Estimates for ideal, clean interfaces

* tetragonal HfSiS(001) with a tetragonal TaNi2(001) overlayer: ML-r²SCAN+rVV10 work of separation 1.9 J/m²
* I4/mmm In(101) on P63/mmc Zr3Al3C5(0001): ML-r²SCAN+rVV10 work of separation 1.8 J/m²
* cubic NbO(100) with an orthorhombic RuB2(001) overlayer: ML-r²SCAN+rVV10 work of separation 4.4 J/m²
* P63/mmc MnSb(10-10) on Pa-3 PdAs2(110): ML-r²SCAN+rVV10 work of separation 1.7 J/m²